{"formula": "NaAlSi₂As₄(100) surface", "sg": "I4̄", "case": "from the bulk band edges", "xc": "ML-r2SCAN+rVV10", "ionization potential [eV]": 5.0}
{"formula": "MnTi(BO₃)₂(021) surface", "sg": "Pnma", "case": "from the bulk band edges", "xc": "ML-HSE06 hybrid DFT", "ionization potential [eV]": 7.2}
{"formula": "calcium cobalt nitride Ca₃Co₃N₅", "sg": "P1̄", "case": "(001) face, from the bulk band edges", "xc": "ML-r2SCAN meta-GGA", "ionization potential [eV]": 2.9}
{"formula": "copper magnesium gallium selenide CuMg₂GaSe₄", "sg": "I4̄2m", "case": "(101) face, from the bulk band edges", "xc": "ML-HSE06 hybrid DFT", "ionization potential [eV]": 6.0}
{"formula": "strontium zinc phosphide Sr₃Zn₂P₄", "sg": "I2₁2₁2₁", "case": "(110) face, from the bulk band edges", "xc": "ML-r2SCAN+rVV10", "ionization potential [eV]": 3.4}
{"formula": "MgSeF6", "sg": "P21/c", "case": "(10-2) surface, from the bulk band edges", "xc": "ML-r2SCAN meta-GGA", "ionization potential [eV]": 8.6}
{"formula": "Tl₂ZrSeS₂(100) surface", "sg": "P2₁/m", "case": "from the bulk band edges", "xc": "ML-HSE06 hybrid DFT", "ionization potential [eV]": 4.2}
{"formula": "LiMgHfNbO₆(112̄0) surface", "sg": "R3", "case": "from the bulk band edges", "xc": "ML-r2SCAN meta-GGA", "ionization potential [eV]": 7.8}